Source of all values: a machine-learned model estimating the named method's output, not calculations or measurements. Some random noise has been added.

Based on ML-estimated r2SCAN+rVV10, the relaxed adhesion energy (work per area to split the interface, minimized over which surface keeps the impurity) for Al(111)/VB(101) (CrB structure) with a sheet density of 1.0e15 C atoms per cm² between film and substrate (remark: this method has passed no lab check, and failed one on pairs that react) is estimated at about 3.1 J/m2.
The ML-estimated HSE06 functional places the total binding energy (energy released on assembling the neutral cluster from isolated neutral defects) for a vacancy with two Mg and two Sb on neighbouring lattice sites in Si (Fd-3m) at about 6.71 eV.
What does ML-estimated HSE06 give for the pair dissociation energy (energy needed to split the neutral pair into isolated neutral defects) of the 1NN complex of substitutional Cu on the In site with the O vacancy in bixbyite In2O3? 3.1 eV.
For the film-substrate work of separation (including relaxation, with the impurity remaining on the surface where it is more stable) for a layer of Mo(110) on a substrate of rock salt-type KCl(001) with 3/4 ML of B sandwiched between them (remark: this method failed a lab check: a work of adhesion's change between two substrates), the ML-estimated r2SCAN+rVV10 value is about 0.53 J/m².
Going by ML-estimated HSE06, the pair binding energy (energy of the isolated neutral defects minus that of the neutral pair) for the nearest-neighbour configuration of substitutional Cd on the Si site and the Mn_i defect in SiGe should be about 2.21 eV.
For the interstitial-to-cluster binding energy for one F atom in an interstitial position attached to the vacancy-dopant cluster Te2V in germanium (remark: all defects neutral), the ML-estimated HSE06 value is 2.1 eV.
The ML-estimated HSE06 prediction for the neutral-state binding energy of Cu substituting for Hf in the first coordination shell of one Al atom in an interstitial position in Hf0.5Zr0.5O2 in hafnia's polar orthorhombic form, with Hf and Zr in alternate (001) planes is about 6.79 eV.
When FeSi-type RhSi(001) covered first with C at an areal density of 4.6 nm^-2 and then with W(110) (remark: this method has passed no lab check, and failed one on pairs that react) is treated with ML-estimated r2SCAN+rVV10, the work of separation is 3.2 J/m².
ML-estimated r2SCAN | the CuPd(110)/delafossite-type PtCoO2(11-20) boundary decorated with 1.4e15 Mn atoms per square centimetre (remark: not checked against measurements) | relaxed separation energy per unit area | 3.7 J/m2
Method: ML-estimated HSE06; property: neutral-pair binding energy; structure: a complex of one C atom in an interstitial position and Ca on the Si sublattice at nearest-neighbour separation in SiGe; value: 1.8 eV.
The ML-estimated HSE06 neutral complex binding energy for a complex of Sb substituting for C and the Sc_i defect at nearest-neighbour separation in SiC (F-43m) is about 0.52 eV.
In ML-estimated r2SCAN, the relaxed interfacial work of separation associated with a film of Ir(001) on NaF(001) (rock salt structure) with Cr at a coverage of 1/4 ML at the interface (remark: not checked against measurements) is about 0.6 J/m2.
With exchange and correlation described by ML-estimated r2SCAN, the interface segregation energy (lowest-energy interface site minus semiconductor bulk site) for an interface between Ni3Ge (Cu3Au type) and Ge(111) containing the Mo interstitial (remark: an idealized interface) is -2.91 eV.
Turning to the Mo(110)-on-Ga2O3(100) (β-gallia structure) interface carrying N at 0.90 monolayer coverage (remark: this method failed a lab check: a work of adhesion's change between two substrates), the ML-estimated r2SCAN+rVV10 relaxed work of adhesion amounts to 0.76 J/m2.
ML-estimated r2SCAN+rVV10 puts the relaxed work of adhesion for Sn(100) on β-gallia-type Al2O3(100) with H at an areal density of 12.3 nm^-2 trapped beneath the film (remark: this method failed a lab check: a work of adhesion's change between two substrates) at 0.2 J/m2.
Based on ML-estimated HSE06, the neutral-pair binding energy (positive when the pair is more stable than its separate neutral parts) for SiGe, ordered as zinc blende (the real alloy is random) with a single Ru interstitial sitting right next to a single F atom replacing Ge is estimated at 2.9 eV.
For the pairing energy (isolated neutral defects minus neutral pair, positive if bound) for the Au_Si substitutional defect and the La_N substitutional defect on neighbouring sites in Si2N2O (Cmc21), the ML-estimated HSE06 value is about 3.8 eV.
Here the binding energy (drop in energy from two distant neutral defects to one neutral pair) for the 1NN complex of the Br_Ge substitutional defect with substitutional Zr on the Ge site in SiGe (F-43m) is given by ML-estimated HSE06 as 1.3 eV.
